Surrogate-model predictions

Ce(001) in contact with Si3N4(0001) (α-silicon nitride structure) was studied in ML-r²SCAN+rVV10 (remark: this method failed its lab check), where its work of separation equals 2.99 J/m². Within ML-r²SCAN+rVV10, hexagonal Cr2AlC(10-10) deposited on cubic AcH2(110) is found to have a work of separation of 1.35 J/m². cubic YZn(100) deposited on hcp Lu(10-10) was studied in ML-r²SCAN+rVV10, where its work of separation equals 2.68 J/m². Within ML-r²SCAN+rVV10, Im-3m W(111) on Im-3m Cs(111) is found to have a work of separation of 0.84 J/m². hexagonal Cr2AlC(0001) deposited on hexagonal AlN(11-20) was studied in ML-r²SCAN+rVV10 (remark: this method failed a lab check: work of separation), where its work of separation equals 2.84 J/m². P63/mmc Mg(0001) on Pm-3m RbGeI3(110) was studied in ML-r²SCAN+rVV10 (remark: this method failed a lab check: work of separation), where its work of separation equals 0.4 J/m². Within ML-r²SCAN+rVV10, TaN(10-11) [P-62m] deposited on kagome CoSn(10-10) is found to have a work of separation of 2.69 J/m². cubic NaF(100) deposited on half-Heusler NdPdBi(100) was studied in ML-r²SCAN+rVV10, where its work of separation equals 0.46 J/m². orthorhombic Zr2Se(110) deposited on tetragonal NbTe4(100) was studied in ML-r²SCAN+rVV10, where its work of separation equals 2.27 J/m². Ga(010) on TaSi2(10−11) (C40 structure) was studied in ML-r²SCAN+rVV10 (remark: this method has passed no lab check, and failed one on pairs that react), where its work of separation equals 2.35 J/m². Within ML-r²SCAN+rVV10, Fm-3m Rb2S(110) on Ibam SiS2(010) is found to have a work of separation of 0.25 J/m². cubic HfB12(111) deposited on α-Ti3AlC2(0001) was studied in ML-r²SCAN+rVV10, where its work of separation equals 8.19 J/m².